Estimates, from a fitted model

For each compound: ML-estimated formation enthalpy [eV/atom]; ML-estimated Debye θ [K]; ML-estimated mean atomic volume [Å³ per atom]
Ge4Ag10O13: -0.94 212 14.32
CH8O8 [C2/c]: -0.92 327 9.05
Ge2Cu: 0.02 321 16.94
EuSc2: -0.07 208 31.3
Mn4CrO17: -1.11 264 15.03
tristrontium diarsenide: -1.24 228 32.3
RbHgCl3: -1.41 162 30.0
CaW2O7: -2.48 280 14.77
Bi5Gd3O12: -2.23 282 16.21
K2Ir4O9: -1.12 306 13.41
MgAl: -0.03 407 19.65
Ca4Bi2OF12: -3.35 338 13.98
Ga7Ni3Cl27: -1.26 184 25.8
BiS0.33Se0.67I: -0.37 130 31.4
YAl9Pt3: -0.77 405 16.90
InRu2: 0.09 295 15.72